This document contains no calculations or measurements, only machine-learned estimates of what each named method would give. Some random noise has been added.

The entry for interstitial Ti held at a single As4V defect in diamond cubic silicon (Fd-3m, cubic) (remark: all defects neutral) records the surrogate HSE interstitial-to-cluster binding energy as 1.67 eV.
What does surrogate r²SCAN give for the relaxed separation work (lower of the values for leaving the impurity on the film or on the substrate) of the W(110)-on-NbO(110) interface carrying a sheet density of 1.4e15 Cl atoms per cm² (remark: not checked against measurements)? 1.5 J/m^2.
For a system consisting of a $\mathrm{P_{In}}$-$\mathrm{O_{As}}$ pair in CuAu-type InGaAs$_{2}$ (alloy in an ordered configuration), the surrogate HSE binding energy (positive if they attract) (between neutral defects) is 1.0 eV.
If you need the trap binding energy (last interstitial only, all species neutral, positive if trapped) for the complex formed when an extra H atom between lattice sites joins a vacancy decorated with three Bi on adjacent substitutional sites in Ge, surrogate HSE gives 1.9 eV.
The surrogate r2SCAN+rVV10 result for the relaxed work of separation (cost per unit area of detaching the film, with the impurity on the more favourable face) of an interface holding N at an areal density of 11.9 nm^-2 between Au(001) and V-ended VB2(0001) (remark: this method has passed no lab check, and failed one on pairs that react) is 1.3 J/m^2.
This section concerns the vacancy-centred Te2SiV cluster in diamond-cubic Ge (Fd-3m), whose cluster binding energy (isolated neutral vacancy and dopants minus the neutral cluster) in surrogate HSE is 4.70 eV.
For the Pd(111)/polar orthorhombic hafnia-structured HfO2(210) junction incorporating 1.2e15 Si atoms per square centimetre (remark: this method failed a lab check: a work of adhesion's change between two substrates), the relaxed work of separation (impurity left on the energetically preferred surface) at the surrogate r2SCAN+rVV10 level of theory is 1.3 J/m^2.
The surrogate r2SCAN+rVV10 value of the relaxed interfacial work of separation for a layer of Ir(111) on a substrate of α-silicon nitride-structured Si3N4(0001) with 1.9 atoms/nm² of B sandwiched between them (remark: this method failed its lab check) is about 2.3 J/m^2.
The table lists the surrogate r2SCAN+rVV10 work of separation (relaxed, with the impurity staying on whichever surface gives the lower energy) for the interface between Au(111) and VB(101) containing P impurities at 1.2e15 cm⁻² (remark: this method has passed no lab check, and failed one on pairs that react) as 0.9 J/m^2.
Going by surrogate HSE, the pairing energy for neutral pair from neutral constituents (isolated defects minus complex) for the Ca_Si–Ta_i center in zinc-blende SiGe (F-43m, alloy with ordered site occupancy) should be about 2.1 eV.
Density functional theory with surrogate r²SCAN puts the relaxed work of adhesion for Ru(0001)/BiOCl(001) with 3.3 atoms of H per square nanometre between film and substrate (remark: not checked against measurements) at about 0.11 J/m^2.
The surrogate r²SCAN data give the interfacial segregation energy (energy at the preferred interface site, taking the semiconductor interior as zero) for As substituting for Si at the junction of NbAu2 and Si(111) (remark: an idealized interface) as about -0.4 eV.
With the surrogate HSE functional, the pair binding energy (energy cost of separating the pair) for neutral defects for Bi on O's site next to Fe on Sc's site in cubic Sc2O3 (Ia-3) works out to 2.7 eV.
Surrogate HSE puts the total complex binding energy (summed formation energies of the neutral constituents minus that of the neutral cluster) for the SbSe3V cluster in Ge at 7.9 eV.
